- FeSrO2Cl (Cmcm, orthorhombic), substitutional S impurity at the Cl site (S_Cl): ML-r2SCAN with HSE06 band edges (remark: further charges may be stable) (0/1−) CTL below the CBM 2.34 eV
- SrBi2O6 (P-31m), O vacancy: ML-r2SCAN with HSE06 band edges (remark: further charges may be stable) (0/1−) CTL below the CBM 0.06 eV
- NASICON-type calcium zirconium phosphate, vacant O site (Va_O): ML-HSE (remark: further charges may be stable) (0/1−) CTL below the CBM 0.64 eV
- Ca2ZnF6 (calcium zinc fluoride) (I4/mmm, tetragonal), substitutional S impurity at the F site (S_F): ML-HSE (remark: further charges may be stable) (0/1−) CTL below the CBM 4.38 eV